{"compound": "AuCo on amorphous SiO2", "method": "ML-r2SCAN meta-GGA", "remark": "a learned potential made the glass", "unrelaxed work of separation [J/m^2]": 0.07}
{"compound": "Mo3Ti gate on a-HfO2", "method": "ML-r2SCAN meta-GGA", "remark": "a learned potential made the glass", "unrelaxed work of separation [J/m^2]": 3.06}